Rough figures, taken from calculations and perturbed at random

approximate HSE06 run on zinc-blende GaAs (F-43m), Si occupying one As site immediately neighbouring a single Te atom replacing As finished: reaction energy gain for Si_As(-1) + Te_As(+1) → Si_As–Te_As(0) = 0.43 eV
approximate HSE06 run on monoclinic HfO2, W substituting for Hf and the O interstitial side by side (remark: the host may rearrange around W_Hf–O_i(-4)) finished: charge-conserving binding energy for W_Hf(-1) + O_i(-2) + e⁻ → W_Hf–O_i(-4) = 0.16 eV
approximate HSE06 run on α-quartz SiO2, complex of a N_O substitution and substitutional N on the O sublattice (remark: the host may rearrange around N_O–N_O(+2)) finished: transition level below conduction band (+2/+1) = 6.91 eV
approximate HSE06 run on 4H-SiC, Cl_C substitutional defect immediately neighbouring a single F interstitial finished: transition level above valence band (0/-1) = 3.01 eV
approximate HSE06 run on baddeleyite (ZrO2), Ta_Zr substitution beside Ga substituting for Zr finished: location of ε(+1/0) above the valence band edge = 0.59 eV
approximate HSE06 run on wurtzite GaN (P63mc), single As atom replacing N and the V_N defect on neighbouring sites finished: binding energy, neutral complex from neutral partners = 0.87 eV
approximate HSE06 run on cubic BN, C occupying one B site next to the S_N substitutional defect (remark: C_B–S_N(0) can rearrange into a lower defect; C_B–S_N can rearrange into a lower defect) finished: binding energy of the complex formed via C_B(-1) + S_N(+1) → C_B–S_N(0) = 1.36 eV
approximate HSE06 run on α-Al2O3 (R-3c), nearest-neighbour pair of Mg substituting for Al and C on the Al sublattice finished: E_C − ε(+1/0) = 7.32 eV